# Neural-network predictions for known or invented materials

Within ML-r2SCAN meta-GGA, NdY$_3$V$_4$O$_{16}$ [C222] is found to have a formation energy from the elements of -3.28 eV/atom.